1. cubic Mg19Ag8N7 in Fm-3m, cubic: ML-DFT-r2SCAN plasma frequency 3.05 eV
2. yttrium monosilicide on top of zinc sulfide (001): ML-DFT-r2SCAN interface energy -1.17 J/m²
3. yttrium monotelluride on top of aluminum nitride (000-1): ML-r2SCAN with HSE06 band edges (remark: this method failed a lab check) electron barrier 2.09 eV
4. K4TiSn7O12 in P1, (001) surface, from the bulk band edges: ML-DFT-HSE06 ionization energy 4.30 eV
5. hexagonal Zr6AlSb2 in P-62m, hexagonal: ML-DFT-r2SCAN plasma frequency 1.92 eV
6. CoCu10Ni in Cmmm, (001) surface: an ML model of the study of adsorption in HSE06+D4 (starting from r2SCAN's structures) adsorption energy of OH by HSE06+D4 -0.29 eV
7. TbIrFe5 in P4/mmm: ML-DFT-r2SCAN plasma frequency 3.81 eV
8. amorphous Sb32Sr31Al28Ti9 oxynitride with 25% N: ML-DFT-r2SCAN (remark: a learned potential made the glass) formation energy -2.29 eV/atom
9. MoOS in P-6m2, Ti on Mo's site, in the growth that favours it most: ML-r2SCAN+rVV10 with HSE06 band edges (remark: further charges may be stable) formation energy with Fermi level in mid gap 0.73 eV
10. Nb4Ga2O in I4/mmm: ML-DFT-r2SCAN shear modulus 77 GPa
11. triclinic anhydrous magnesium chloride in P1, triclinic: ML-r2SCAN+rVV10 shear modulus 12.1 GPa
12. hafnium carbide (110) covered by lead(001): ML-r2SCAN+rVV10 (remark: this method failed a lab check) work of separation 2.21 J/m²
13. NaMgSiF7 in R-3m: ML-DFT-HSE06 estimated band gap 9.70 eV
14. monoclinic copper chromium thiophosphate in C2/c, monoclinic: ML-DFT-HSE06 estimated band gap 2.10 eV
15. Sr2Sn in C2/m: ML-DFT-HSE06 formation energy -0.61 eV per atom
16. cubic double perovskite Sr2SbAlO6, neutral oxygen-site vacancy, under oxygen-rich conditions: ML-DFT-r2SCAN formation energy 4.40 eV
17. cubic Ta3TiRu2 in Fm-3m, cubic: ML-DFT-r2SCAN estimated band gap 0.00 eV
18. CoB2 in P-3m1, (0001) surface: ML-DFT-PBEsol surface energy 1.64 J/m²
19. monolayer α-In2Se3 (tetrahedral In down) on Mo(111): ML-r2SCAN+rVV10 unrelaxed work of separation 4.82 J/m²
20. (100)-oriented cubic YTc surface in Pm-3m, cubic: ML-DFT-r2SCAN work function 3.16 eV
21. tetragonal La3Mg9Sc20 in P-4m2, tetragonal: ML-DFT (LDA) shear modulus 26.4 GPa
22. tetragonal potassium metaantimonate in P-42_1c, tetragonal: ML-r2SCAN+rVV10 formation energy -1.76 eV per atom
23. monoclinic Cs3As2Pt3Au7 in C2/m, monoclinic: ML-DFT-r2SCAN shear modulus 14.4 GPa
24. orthorhombic ordered MgSn0.5Si0.5N2 in Pmn2_1, orthorhombic, Si and Sn on each other's sites, charge: 0: ML-DFT-r2SCAN energy to exchange two nearby atoms 1.40 eV